Estimates from a network trained on simulations for materials that may not exist (not first-principles results)

HS2IO8 in P21/c
functional: ML-DFT-r2SCAN
electron effective mass: 3.6 electron masses

FeTl3F12 in R-3c
functional: ML-DFT-r2SCAN
electron effective mass: 0.49 electron masses

GeS2 in I-43m
functional: ML-r²SCAN+rVV10
electron effective mass: 0.86 electron masses

AgCuGeSe3 in Cc
functional: ML-DFT-r2SCAN
electron effective mass: 0.082 electron masses